Estimated by a model fitted to DFT

Calculations on Ti5Si4(001)/WB(001) with ML-predicted r²SCAN+rVV10 yield a work of separation of 3.99 J/m².

Calculations on Ni3Si(111)/GaAsO4(0001) with ML-predicted r²SCAN+rVV10 (remark: this method failed a lab check: work of separation) yield a work of separation of 1.66 J/m².

Calculations on WB2(10-12)/Ag2F(10-10) with ML-predicted r²SCAN+rVV10 yield a work of separation of 2.16 J/m².

Calculations on CuAu(001)/Ni3N(10-11) with ML-predicted r²SCAN+rVV10 yield a work of separation of 4.24 J/m².

With ML-predicted r²SCAN+rVV10, we obtain for PdHg(110)/FeNi3(111) a work of separation of 3 J/m².

Calculations on Mg2Sn(111)/Ca2PI(0001) with ML-predicted r²SCAN+rVV10 yield a work of separation of 0.24 J/m².

With ML-predicted r²SCAN+rVV10, we obtain for Fm-3m Xe(110) on F-43m CuI(110) a work of separation of 0.21 J/m².

With ML-predicted r²SCAN+rVV10, we obtain for Pd2Si(0001)/NbBO4(100) (remark: this method failed a lab check: work of separation) a work of separation of 1.25 J/m².